Surrogate-model predictions

compound	functional	remark	result
tetragonal MoO2(100) on Na2PtO2(011)	surrogate r2SCAN+rVV10	this method failed a lab check: work of separation	separation work 1 J/m²
P63/mmc SrIn2P2(0001) on Ibam Ba2ZnBi2(110)	surrogate r2SCAN+rVV10	-	separation work 1 J/m²
Ta2AlC(0001) on KCuO2(110)	surrogate r2SCAN+rVV10	this method failed a lab check: work of separation	separation work 2.3 J/m²
Mo(110) on V-ended V2AlC(0001) (211 MAX structure)	surrogate r2SCAN+rVV10	this method has passed no lab check, and failed one on pairs that react	ideal work of separation (W_sep) 5.9 J/m²
RuAl(111) on SrPd2(111)	surrogate r2SCAN+rVV10	-	separation work 2.6 J/m²
OsP2(101) on cubic CdSe(100)	surrogate r2SCAN+rVV10	-	separation work 1.4 J/m²
Pt2B(0001) on Ti2C(100)	surrogate r2SCAN+rVV10	-	separation work 3.9 J/m²
VH2(110) on MoSe2(0001)	surrogate r2SCAN+rVV10	this method failed a lab check: work of separation	separation work 1.1 J/m²
film of CuAu(101) on ZnO(10−10) (wurtzite type)	surrogate r2SCAN+rVV10	this method failed a lab check: a work of adhesion's change between two substrates	ideal work of separation (W_sep) 1.4 J/m²
bcc W(111) on As(0001)	surrogate r2SCAN+rVV10	-	separation work 2.8 J/m²
SrCN2(01-12) on Sb2Se3(101)	surrogate r2SCAN+rVV10	-	separation work 0.3 J/m²
Pnnm InS(010) on F-43m InSb(110)	surrogate r2SCAN+rVV10	-	separation work 0.6 J/m²